Estimated by a model fitted to DFT

| crystal | symmetry | case | functional | remark | result |
|---|---|---|---|---|---|
| α-Al2O3 | R-3c, #167 | complex of a Ba-on-Al substitution and a Hf-on-Al substitution (BaAl–HfAl) | estimated hybrid DFT (HSE06) | - | binding energy of the complex for neutral pair from neutral constituents (energy cost of separating the pair) 6.15 eV |
| wurtzite GaN | - | complex of a Fe-on-Ga substitution and an Y-on-Ga substitution (FeGa–YGa) | estimated hybrid DFT (HSE06) | shallow levels aren't counted | charge-state transition level (1-/0) under the CBM 0.5 eV |
| beta-Si3N4 | - | complex of a Ti-on-Si substitution and a Ti-on-Si substitution (TiSi–TiSi) | surrogate hybrid DFT (HSE06) | - | binding energy of the complex for Ti(Si)¹⁻ + Ti(Si)¹⁻ ⇌ (Ti(Si)–Ti(Si))²⁻ (energy cost of separating the pair) -0.24 eV |
| bixbyite Y2O3 | Ia-3, #206 | diffusion of Y-site Mn via Y vacancies, 1+ charge state | surrogate hybrid DFT (HSE06) | - | migration barrier 2.79 eV |
| zinc-blende GaSb | F-43m | In on Ga's site next to Te on Sb's site | ML-estimated hybrid DFT (HSE06) | - | binding energy of the complex for neutral pair from neutral constituents (energy cost of separating the pair) 0.09 eV |
| cassiterite (SnO2) | - | complex of a Ca-on-Sn substitution and a Si-on-Sn substitution (CaSn–SiSn) | surrogate hybrid DFT (HSE06) | - | binding energy of the complex for Ca(Sn)²⁻ + Si(Sn)⁰ ⇌ (Ca(Sn)–Si(Sn))²⁻ (energy cost of separating the pair) 0.41 eV |
| C | Fd-3m, #227 | complex of a Cr interstitial and a Mn interstitial (Cr(i)–Mn(i)) | ML-estimated hybrid DFT (HSE06) | - | binding energy of the complex for Fermi level in the middle of the gap (energy cost of separating the pair) 1.63 eV |
| α-quartz GeO2 | P3121 | C on O's site next to Cl on O's site | ML-predicted hybrid DFT (HSE06) | - | binding energy of the complex for neutral pair from neutral constituents (energy cost of separating the pair) 2.36 eV |
| sinoite (Si2N2O) | - | complex of a Ga-on-Si substitution and a Sr-on-Si substitution (GaSi–SrSi) | ML-predicted hybrid DFT (HSE06) | - | binding energy of the complex for Ga(Si)⁰ + Sr(Si)¹⁺ ⇌ (Ga(Si)–Sr(Si))¹⁺ (energy cost of separating the pair) 1.16 eV |
| monoclinic HfO2 | - | complex of a Re-on-Hf substitution and a W-on-Hf substitution (ReHf–WHf) | ML-estimated hybrid DFT (HSE06) | - | binding energy of the complex for Fermi level in the middle of the gap (energy cost of separating the pair) -0.08 eV |
| beta-Ga2O3 | - | complex of a C interstitial and a native Ga interstitial (C(i)–Ga(i)) | surrogate hybrid DFT (HSE06) | shallow levels aren't counted | charge-state transition level (1+/3+) referenced to the VBM 3.37 eV |
| zinc-blende ZnSe | F-43m, #216 | diffusion of Se-site As via Se vacancies, 1- charge state | ML-estimated DFT (r2SCAN) | - | migration barrier 2.31 eV |
| hexagonal La2O3 | P-3m1, #164 | complex of a La monovacancy and a vanadium interstitial | surrogate hybrid DFT (HSE06) | shallow levels aren't counted | charge-state transition level (4-/3-) under the CBM 0.05 eV |
| diamond cubic Si | - | complex of a C interstitial and a native Si interstitial (C(i)–Si(i)) | estimated hybrid DFT (HSE06) | - | binding energy of the complex for C(i)⁰ + Si(i)¹⁺ ⇌ (C(i)–Si(i))¹⁺ (energy cost of separating the pair) 3.22 eV |
| zinc-blende AlAs | F-43m | Sn on Al's site next to a vacancy of As | surrogate hybrid DFT (HSE06) | - | binding energy of the complex for Sn(Al)¹⁺ + V(As)¹⁺ ⇌ (Sn(Al)–V(As))²⁺ (energy cost of separating the pair) 0.59 eV |
| 2H-MoS2 | - | complex of a Nb-on-Mo substitution and a Ti-on-Mo substitution (NbMo–TiMo) | estimated hybrid DFT (HSE06) | shallow levels aren't counted | charge-state transition level (3-/2-) referenced to the VBM 1.14 eV |
| wurtzite AlN | - | complex of a Cd-on-Al substitution and a Ga-on-Al substitution (CdAl–GaAl) | ML-predicted hybrid DFT (HSE06) | shallow levels aren't counted | charge-state transition level (0/1+) referenced to the VBM 0.21 eV |
| 4H-SiC | P6_3mc, #186 | diffusion of Si-site Sr via Si vacancies, 2+ charge state | ML-estimated DFT (r2SCAN) | - | migration barrier 4.5 eV |
| ZrO2 | P42/nmc | Hf migration by the interstitial mechanism, tetragonal, charge +4 | estimated DFT (r2SCAN) | - | migration barrier 2.6 eV |
| InGaZnO4 | P2/m, #10 | complex of a Ca-on-In substitution and a Li interstitial (Ca(In)–Li(i)), compositionally ordered alloy | ML-predicted hybrid DFT (HSE06) | shallow levels aren't counted | charge-state transition level (0/1+) under the CBM 2.86 eV |
| c-BN | - | complex of an Y-on-B substitution and a H interstitial (Y(B)–H(i)) | estimated hybrid DFT (HSE06) | - | binding energy of the complex for Fermi level at the conduction band minimum (energy cost of separating the pair) 0.87 eV |
| diamond-cubic Ge | - | complex of substitutional As and a Ni interstitial (As(Ge)–Ni(i)) | surrogate hybrid DFT (HSE06) | - | binding energy of the complex for As(Ge)¹⁺ + Ni(i)⁰ ⇌ (As(Ge)–Ni(i))¹⁺ (energy cost of separating the pair) -0.01 eV |
| cubic Sc2O3 | - | complex of a S-on-O substitution and a Cr interstitial (S(O)–Cr(i)) | ML-predicted hybrid DFT (HSE06) | shallow levels aren't counted | charge-state transition level (3+/5+) referenced to the VBM 1.22 eV |
| zinc-blende GaAs | F-43m, #216 | complex of a Ni-on-Ga substitution and a Ga monovacancy (NiGa–VGa) | estimated hybrid DFT (HSE06) | - | binding energy of the complex for Ni(Ga)¹⁻ + V(Ga)²⁻ ⇌ (Ni(Ga)–V(Ga))³⁻ (energy cost of separating the pair) -0.22 eV |